Rough figures, taken from calculations and perturbed at random.

If you need the binding energy of the complex (energy cost of separating the pair) for E$_{F}$ = E$_{v}$ + E$_{g}$/2 for $\mathrm{Al_{La}}$–$\mathrm{Si_{La}}$ in hexagonal La$_{2}$O$_{3}$ (P$\bar{3}$m1, No. 164), approximate HSE gives -0.01 eV.
Approximate r²SCAN with HSE06 band edges puts the E$_{c}$ − E$_{F}$ at the interface for the ScIn$_{3}$/BeTe (110) interface (remark: this method failed its lab check) at 1.42 eV.
We report the approximate HSE binding energy of the complex (energy cost of separating the pair) for neutral defects for $\mathrm{V_{O}}$–$\mathrm{V_{O}}$ in rhombohedral AlLaO$_{3}$ (R$\bar{3}$c, No. 167) as about 0.2 eV.
With approximate r²SCAN with HSE06 band edges, the E$_{F}$ − E$_{v}$ at the interface for a Cr$_{3}$Ir/a-Al$_{2}$O$_{3}$ stack (remark: a learned potential made the glass; doubtful) is 3.89 eV.
This section concerns substitutional Sb on Ge or Si sites at the Si$_{0.5}$Ge$_{0.5}$/Si(110) interface (1.19 x 10^14 cm^-2) (remark: the alloy is an ordered stand-in), whose dopant segregation energy (interface minus Si bulk) in approximate HSE is about 0.09 eV.
For $\mathrm{Sr_{Hf}}$–$\mathrm{V_{O}}$ in ferroelectric orthorhombic HfO$_{2}$, approximate HSE gives the (-/2-) CTL below the CBM as about 1.24 eV.
The predicted migration barrier within the (0 0 1) plane for zinc-vacancy-assisted migration of zinc-site copper in ZnO (charge state -2, unpaired electrons: 1), using approximate HSE, is about 1.7 eV.
The approximate r²SCAN value of the interfacial interstitial energy relative to the main interface site for the fluorine interstitial at the interface between Al$_{0.25}$Ga$_{0.75}$As and the GaAs(001) substrate (1.56 x 10^14 cm^-2) is about -0.03 eV.
The entry for silver-vacancy-assisted migration of silver-site zinc in Ag records the approximate r²SCAN vacancy–solute binding energy (positive values indicate attraction) as about 0.0 eV.
The predicted binding energy of the complex (energy cost of separating the pair) for neutral defects for $\mathrm{Ca_{Y}}$–$\mathrm{Hf_{Y}}$ in cubic Y$_{2}$O$_{3}$, using approximate HSE, is about 5.0 eV.
The approximate r²SCAN+rVV10 functional places the unrelaxed separation energy per unit area for single-layer arsenene supported on Sb (0001) at 0.07 J/m2.
For Im-3m Cr(100) on P3121 Te(10-10) (remark: this method failed a lab check: a barrier's change between two metals on one substrate), the approximate r²SCAN+rVV10 with HSE06 band edges E$_{c}$ − E$_{F}$ at the interface is 0.65 eV.
The (+/0) CTL below the CBM that approximate HSE assigns to Be on Al's site next to Zr on Al's site in wurtzite AlN (P63mc) is about 5.5 eV.
Question: For O_i at the Si$_{0.5}$Ge$_{0.5}$/Ge(001) heterointerface (0.78 x 10^14 cm^-2) (remark: the alloy is an ordered stand-in), what is the dopant segregation energy (interface minus Ge bulk) in approximate r²SCAN? Answer: -1.8 eV.
Method: approximate r²SCAN+rVV10 with HSE06 band edges; property: valence band offset ΔE$_{v}$ (positive if lower in the substrate); structure: F-43m AlP(110) on Pm-3m LaAlO3(110); value: about 3.12 eV.
We consider substitutional N on Ge or Si sites at the Si$_{0.5}$Ge$_{0.5}$/Si(111) interface (1.95 x 10^14 cm^-2) (remark: another sort of site lies lower; the alloy is an ordered stand-in), for which the approximate HSE solute partitioning energy from silicon into Si$_{0.5}$Ge$_{0.5}$ is about 0.0 eV.
For a substitutional Sb impurity (As or P site) at the In$_{0.5}$Ga$_{0.5}$P/GaAs(001) interface (1.56 x 10^14 cm^-2), the energy to transfer the dopant from the In$_{0.5}$Ga$_{0.5}$P interior to the interface at the approximate r²SCAN level of theory is -0.12 eV.
For a system consisting of Ca on Al's site next to Ge on Al's site in alpha-Al2O3 (R-3c), the approximate PBE0 (2+/+) CTL above the VBM is about 0.23 eV.
